Source of all values: a machine-learned model estimating the named method's output, not calculations or measurements. Some random noise has been added.

Density functional theory with estimated HSE06 puts the neutral-pair binding energy for Al occupying one Sr site as a nearest neighbour of the S interstitial in tetragonal SrTiO3 at 4.0 eV.
We consider O substituting for S with the Sn-on-Mo substitution as its nearest neighbour in monolayer MoS2 (remark: all defects neutral), for which the estimated HSE06 pair binding energy is 0.58 eV.
The complex binding energy (sum of the two neutral formation energies minus that of the neutral pair) that estimated HSE06 assigns to the first-neighbour pair formed by one Cl atom in place of a host O atom and one In atom in place of a host Mg atom in MgO is 0.34 eV.
Going by estimated HSE06, the binding energy (energy released when two neutral defects form a neutral pair) for the Co interstitial in the first coordination shell of the P-on-O substitution in bixbyite In2O3 should be 1.95 eV.
The predicted neutral-pair binding energy (positive when the pair is more stable than its separate neutral parts) for the H-on-O substitution as a nearest neighbour of F at a site normally held by O in SrTiO3 (I4/mcm), using estimated HSE06, is about 1.5 eV.
We report the estimated HSE06 defect-pair binding energy for a defect pair in monolayer MoSe2 with an extra Cl atom on the monolayer next to Ag occupying one Mo site (remark: all defects neutral) as about 1.6 eV.
The value we adopt for the estimated HSE06 defect-pair binding energy (all species neutral, positive for attraction) of the Si-on-Se substitution as a nearest neighbour of Al occupying one W site in bulk 2H-WSe2 is 1.1 eV.
For Y substituting for Al as a nearest neighbour of Mn at an interstitial site in α-Al2O3, we find the estimated HSE06 pairing energy (isolated neutral defects minus neutral pair, positive if bound) to be 0.83 eV.
We report the estimated HSE06 pair stabilization energy (energy saved by combining two neutral defects into a neutral complex) for the first-neighbour pair formed by a single Si atom replacing W and Si occupying one S site in bulk 2H-WS2 as 0.91 eV.
The entry for the first-neighbour pair formed by Sb on the Sc sublattice and the Sc monovacancy in Sc2O3 (Ia-3) records the estimated HSE06 pairing energy (isolated neutral defects minus neutral pair, positive if bound) as about 6.2 eV.
Within estimated HSE06, the pairwise binding energy for InP containing a single S interstitial and one Si atom in place of a host P atom as nearest neighbours (remark: all defects neutral) comes to 0.58 eV.
